- cubic ordered Hg0.75Zn0.25S (space group P-43m), H in an interstitial position: ML-DD-RSH-CAM (remark: further charges may be stable) transition level above valence band (+1/0) 1.3 eV